Estimated by a model fitted to DFT

When Te occupying one O site paired with the Cu_i defect at nearest-neighbour distance in monoclinic HfO2 is calculated with surrogate HSE06, the charge-conserving binding energy for Te_O(+2) + Cu_i(+2) → Te_O–Cu_i(+4) is -0.4 eV.

We ran ML-estimated HSE06 on a vacant nitrogen site beside magnesium at a gallium site in wurtzite GaN (space group P63mc) and found that its fixed-charge binding energy (q = 0) is 0.95 eV.

We ran surrogate HSE06 on Si on In's site next to interstitial Fe in cubic In2O3 and found that its binding energy at E_F = the host's own trapped hole's level is -0.53 eV.

When a complex of C substituting for O and Cu on the Sn site in α-SnO is calculated with estimated HSE06 (remark: shallow levels aren't counted), the +5/+3 transition level relative to the CBM (downward) is 0.49 eV.

We ran estimated HSE06 on Au in interstitial configuration in charge state +1 in YOF (rhombohedral) and found that its migration barrier is 1.31 eV.

We ran surrogate HSE06 on a nearest-neighbor pair of interstitial copper and fluorine on the carbon site in 4H-SiC (space group P63mc) and found that its binding energy of the complex formed via F_C(+1) + Cu_i(-1) → F_C–Cu_i(0) is 2.23 eV.

We ran ML-predicted HSE06 on Li on Sr's site next to W on Sr's site in tetragonal SrTiO3 (remark: shallow levels aren't counted) and found that its ε(0/-1) above the valence band maximum is 3.35 eV.

We ran ML-HSE06 on a vacant S site paired with interstitial Ni in bulk 2H-MoS2 (remark: shallow levels aren't counted) and found that its ε(0/-1) referenced to the valence band edge is 0.77 eV.

We ran ML-predicted HSE06 on the C-on-O substitution paired with Sr occupying one Ge site at nearest-neighbour distance in alpha-quartz GeO2 (space group P3121) and found that its binding energy (positive if they attract) (C_O(0) + Sr_Ge(0) → C_O–Sr_Ge(0)) is 4.22 eV.

We ran ML-predicted HSE06 on Br occupying one Te site in the first coordination shell of Hf on the Cd sublattice in zinc-blende CdTe (space group F-43m) and found that its binding energy with the Fermi level at mid-gap is -0.62 eV.

When La-site C with an adjacent La vacancy in the -2 charge state in La2O3 (space group P-3m1) (hexagonal) is calculated with estimated r2SCAN, the kinetic barrier to long-range diffusion is 2.03 eV.

We ran ML-estimated HSE06 on substitutional Y on the Sn site in the first coordination shell of a single C atom replacing Sn in rutile SnO2 (remark: shallow levels aren't counted) and found that its transition level above valence band (+1/0) is 0.64 eV.

When substitutional Br on the N site adjacent to the H_i defect in wurtzite AlN is calculated with ML-estimated HSE06, the binding energy (positive if they attract) (Br_N(0) + H_i(-1) → Br_N–H_i(-1)) is 0.41 eV.

When Mn on B's site next to interstitial F in zinc-blende BAs is calculated with ML-HSE06, the binding energy (positive if they attract) (Mn_B(0) + F_i(+1) → Mn_B–F_i(+1)) is 0.57 eV.

When La substituting for Ti and Zn substituting for Ti side by side in anatase (TiO2) is calculated with surrogate HSE06, the equilibrium binding energy at mid-gap is -0.02 eV.

When a Li interstitial beside an As_Ga substitution in zinc-blende GaAs (space group F-43m) is calculated with ML-predicted HSE06 (remark: shallow levels aren't counted), the transition level above valence band (+2/+1) is 0.24 eV.